Task: estimate the ML-DFT (r2SCAN) result for C6H4CoN4O2 [No. 19] (temperature: 300).
Answer: mean lattice thermal conductivity with one isotope of each element at 300 K by the Boltzmann equation in r2SCAN 1.46 W/(m K)

Q: What does ML-r2SCAN+U give for Ca3VO5 [No. 140]?
A: The shear modulus is 53 GPa.

Q: What does ML-r2SCAN+rVV10 with HSE06 band edges give for P63/mmc Nb2GaC(0001) on Ia-3 Lu2O3(100) (remark: this method failed a lab check)?
A: The electron barrier is 1.70 eV.

Q: What does ML-r2SCAN with HSE06 band edges give for Ge(110) covered by V3Ge (remark: this method failed a lab check)?
A: The electron barrier is 0.57 eV.